orthorhombic La-Ru-Ir compound La$_{5}$RuIr$_{2}$ (Pbam) by ML-r²SCAN → lowest-energy plasmon 11.1 eV
rhombohedral Fe-Pd-Sn compound Fe$_{2}$PdSn$_{4}$ (R$\bar{3}$m) by ML-r²SCAN → lowest-energy plasmon 14.9 eV